About these data: all values are estimated by a machine-learned model of the named method and are neither calculated nor measured. Some random noise has been added.

Question: For a pair made of a Cl-for-O substitution and Cu at an interstitial site in zinc monoxide (ZnO), what is the binding energy (positive if they attract) (between neutral defects) in estimated hybrid DFT (HSE06)? Answer: -0.53 eV.
The estimated hybrid DFT (HSE06) value of the binding energy (positive if they attract) (between neutral defects) for the (Zr_i–Bi_C) defect complex in 3C-SiC is about 0.42 eV.
Note on As on O's site next to P on O's site in theta-Al2O3 (C2/m): association energy for neutral defects (positive means attraction) with estimated hybrid DFT (HSE06) is 0.66 eV.
In the estimated hybrid DFT (HSE06) description of the Ni$_{\mathrm{Zr}}$–B$_{\mathrm{Zr}}$ pair in baddeleyite (zirconia), the E$_{bind}$ for neutral defects (energy cost of separating the pair) is 0.3 eV.
According to estimated hybrid DFT (HSE06), the binding energy (> 0 is attractive) for neutral pair from neutral constituents for a hydrogen–nitrogen defect pair (H_Sb–N_i) in zinc blende gallium antimonide (F-43m, #216) equals about 3.29 eV.
